Surrogate-model predictions

ML-predicted r²SCAN+rVV10 predicts that ZrGe2(021) on Pt(111) has a work of separation of 3.6 J m⁻².

ML-predicted r²SCAN+rVV10 gives Mg2SiO4(101) on Ge2As2Te5(0001) a work of separation of 0.5 J m⁻².

ML-predicted r²SCAN+rVV10 predicts that FeNi3(111) on Li2CeP2(0001) (remark: this method failed a lab check: work of separation) has a work of separation of 2 J m⁻².

ML-predicted r²SCAN+rVV10 predicts that HoS(100) on NbRu(111) has a work of separation of 2.6 J m⁻².

ML-predicted r²SCAN+rVV10 predicts that YAg(110) on Co2MnGe(111) has a work of separation of 3.6 J m⁻².

ML-predicted r²SCAN+rVV10 gives TaN(10-10) (P-6m2) on CdO(100) (remark: this method failed a lab check: work of separation) a work of separation of 1.3 J m⁻².

ML-predicted r²SCAN+rVV10 predicts that Cu(110) on Nb5Ge3(110) has a work of separation of 3.9 J m⁻².

ML-predicted r²SCAN+rVV10 gives P-6m2 NbN(10-10) on Fm-3m CaO(100) (remark: this method failed a lab check: work of separation) a work of separation of 0.8 J m⁻².

ML-predicted r²SCAN+rVV10 predicts that P-4m2 AlInP2(100) [zincblende (110)] on Pn-3m Ag2O(110) has a work of separation of 2 J m⁻².

ML-predicted r²SCAN+rVV10 gives P-62m TaN(11-20) on Pnma YAlO3(001) (remark: this method failed a lab check: work of separation) a work of separation of 1.7 J m⁻².

ML-predicted r²SCAN+rVV10 predicts that Ti3Al(10-10) on NbRu(101) has a work of separation of 4.5 J m⁻².

ML-predicted r²SCAN+rVV10 gives LaRh2(110) on Cu3Au(110) a work of separation of 3.7 J m⁻².

ML-predicted r²SCAN+rVV10 predicts that Ag2F(10-10) on NiO(100) (remark: this method failed a lab check: work of separation) has a work of separation of 1.7 J m⁻².

ML-predicted r²SCAN+rVV10 gives Cu(110) on BaI2(101) (remark: this method failed a lab check: work of separation) a work of separation of 0.7 J m⁻².

ML-predicted r²SCAN+rVV10 gives La(001) deposited on CaZrO3(001) (remark: this method failed a lab check: a work of adhesion's change between two substrates) a work of separation of 1.4 J m⁻².

ML-predicted r²SCAN+rVV10 predicts that HoRh(110) on NbB2(11-20) has a work of separation of 3.5 J m⁻².